Estimated by a model fitted to DFT

rhombohedral LaAlO3 (space group R-3c), nearest-neighbor pair of a Zr_La substitution and Y substituting for Al by estimated HSE06 => binding energy, neutral complex from neutral partners 0.35 eV
wurtzite AlN, complex of cadmium substituting for aluminum and hafnium at an aluminum site by ML-HSE06 (remark: shallow levels aren't counted) => ε(0/-1) referenced to the valence band edge 5.34 eV
silicon, substitutional Pd on the Si site paired with As on the Si sublattice at nearest-neighbour distance by ML-predicted HSE06 => binding energy (attraction positive) for As_Si(+1) + Pd_Si(-1) + e⁻ → As_Si–Pd_Si(-1) 0.89 eV
α-quartz SiO2, single F interstitial as a nearest neighbour of an extra C atom between lattice sites by ML-predicted HSE06 => complex binding energy with E_F at the conduction band's bottom -0.64 eV
ZrO2, Sc(Zr) diffusing via V(Zr) with charge -5, tetragonal by ML-estimated HSE06 => migration barrier 3.02 eV
wurtzite GaN, phosphorus on the gallium site paired with sulfur substituting for nitrogen by ML-predicted HSE06 (remark: shallow levels aren't counted) => +3/+1 charge-state transition energy above the VBM 1.91 eV
Y2O3, interstitially diffusing Ti in charge state 0, bixbyite by estimated r2SCAN => hopping barrier for long-range diffusion 1.36 eV
polar orthorhombic HfO2, Mn atom at an interstitial site beside Sc at a Hf site by estimated HSE06 (remark: shallow levels aren't counted) => transition level below conduction band (+3/+2) 4.34 eV